formula, symmetry, theory, electron effective mass [m_e]
CeScTaIn4N8, P-1, ML-r²SCAN, 6.3
IrSiTe, "Pbca, orthorhombic", ML-r2SCAN+rVV10, 0.78
C10H4Br2N2S, "P-1, triclinic", ML-r2SCAN+rVV10, 4.4
Cl, Amm2, ML-r2SCAN+rVV10, 2.01
BPCl6, "Pnma, orthorhombic", ML-r2SCAN+rVV10, 3.3
cesium tetrafluoroaluminate, "P4/mbm, tetragonal", ML-r²SCAN, 0.49
cadmium thiogermanate, "Cc, monoclinic", ML-r2SCAN+rVV10, 0.219
NaCa2GaF8, "Cmmm, orthorhombic", ML-r²SCAN, 0.65
Ba5PrCoHf5O18, "R3, rhombohedral", ML-r2SCAN+rVV10, 5.5
SrMn3Fe3O11, "Cmcm, orthorhombic", ML-r2SCAN+U, 2.27
KLi3Ti2O6, C2/m, ML-r²SCAN, 3.4
C16H15Br2NO2S, P-1, ML-r2SCAN+rVV10, 7.0
InSc2IO8, "Cmmm, orthorhombic", ML-r²SCAN, 0.53
BaIrCl6, "C2/c, monoclinic", ML-r2SCAN+rVV10, 13.8
K18MgSn2O12, "P-1, triclinic", ML-r²SCAN, 1.22
ScVCuNO7, "C2/c, monoclinic", ML-r²SCAN, 3.7
Ba2TlPuO6, Fm-3m, ML-r²SCAN, 13.9
BaY2W4O16, I4/mmm, ML-r²SCAN, 1.76
Ti2O3(SO4), "C2/c, monoclinic", ML-r2SCAN+rVV10, 2.28
YAg2SbO4, P2/m, ML-r²SCAN, 0.47
Ce2H2Br3Cl, "P3m1, trigonal", ML-r2SCAN+rVV10, 34
Ca4NiO6, "R-3c, rhombohedral", ML-r2SCAN+U, 3.1
titanium(IV) sulfite, "P-3m1, trigonal", ML-r2SCAN+rVV10, 1.61
beryllium metaphosphate, "C2/c, monoclinic", "ML-r2SCAN+rVV10, without spin-orbit coupling, over all directions", 0.55
Sr8Sb5Br, "I-4, tetragonal", ML-r2SCAN+rVV10, 0.60
Sr3HfSn2GeO10, "P1, triclinic", ML-r²SCAN, 0.68
bismuth phosphate, "I41/a, tetragonal", "ML-HSE06 with spin-orbit coupling where it matters, over all directions", 0.94
Mn3Ga2Fe3O10, "C2/m, monoclinic", ML-r2SCAN+U, 0.54
Ga3Al(RhO3)4, "C2, monoclinic", ML-r²SCAN, 1.36
CsMg2Cd2As3, "R-3m, rhombohedral", ML-r2SCAN+rVV10, 0.104
Ca4Mg2V6O21, "P2/c, monoclinic", ML-r²SCAN, 17.6
Tm(SO4)F·H2O, "P21/c, monoclinic", ML-r²SCAN, 1.24